Predictions of a model fitted to DFT

hafnium scandium carbide HfSc₃C₄ (space group Cmmm) by ML-r²SCAN → σ_abs/V for a small spherical nanoparticle in water at λ = 700–1350 nm 9.1 μm²/μm³
a-B₂O₃–MgO–ZrO₂ (37.9 mol% B₂O₃, 34.5 mol% MgO, 27.6 mol% ZrO₂) by ML-r2SCAN+rVV10 (remark: a learned potential made the glass) → average distance between bonded atoms 1.812 Å